Rough figures, taken from calculations and perturbed at random

Formula  Symmetry  Case  Method  Remark  Result
beta-trisilicon tetranitride  -  C on the N site paired with P on the Si site  approximate hybrid DFT (HSE06)  -  (+/0) defect level below the bottom of the conduction band 5.09 eV
zinc-blende SiGe  -  missing Si atom paired with a F interstitial defect, ordered alloy structure  approximate hybrid DFT (HSE06)  v_Si–F_i(0) can rearrange into a lower defect; v_Si–F_i(-1) can rearrange into a lower defect  (0/-) defect level below the bottom of the conduction band 0.47 eV
alpha-aluminum(III) oxide  -  Ca on the Al site paired with Ge on the Al site  approximate hybrid DFT (HSE06)  -  (2+/+) defect level below the bottom of the conduction band 7.3 eV
rock-salt magnesium monoxide  -  Al on the Mg site paired with B on the Mg site  approximate hybrid DFT (HSE06)  Al_Mg–B_Mg(-1) has rearranged away from the named sites; Al_Mg–B_Mg(-3) can rearrange into a lower defect; Al_Mg–B_Mg(-3) has rearranged away from the named sites; the host may rearrange around Al_Mg–B_Mg(-3); some electrons of Al_Mg–B_Mg(-3) may be the host's own; Al_Mg–B_Mg can rearrange into a lower defect  (-/3-) defect level below the bottom of the conduction band 0.12 eV
polar orthorhombic hafnium(IV) oxide  Pca21, No. 29  Al on the Hf site paired with Ta on the Hf site  approximate hybrid DFT (HSE06)  some electrons of Al_Hf–Ta_Hf(-6) may be the host's own; Al_Hf–Ta_Hf(-6) may not be converged; some electrons of Al_Hf–Ta_Hf(-8) may be the host's own; Al_Hf–Ta_Hf(-8) may not be converged  (6-/8-) defect level below the bottom of the conduction band -0.27 eV
hafnium zirconate  Pc, No. 7  Si on the Hf site paired with W on the Hf site, ordered alloy structure  approximate hybrid DFT (HSE06)  some electrons of Si_Hf–W_Hf(-3) may be the host's own  (-/3-) defect level below the bottom of the conduction band 0.64 eV
fluorite calcium difluoride  -  La on the Ca site  approximate hybrid DFT (HSE06)  -  (+/0) defect level below the bottom of the conduction band 0.91 eV
4H-carborundum  P63mc, No. 186  P on the C site paired with S on the C site  approximate hybrid DFT (HSE06)  -  (+/0) defect level below the bottom of the conduction band -0.25 eV
zinc-blende gallium monoarsenide  F-43m, No. 216  Cu on the Ga site paired with a Li interstitial defect  approximate hybrid DFT (HSE06)  -  (0/-) defect level below the bottom of the conduction band 0.6 eV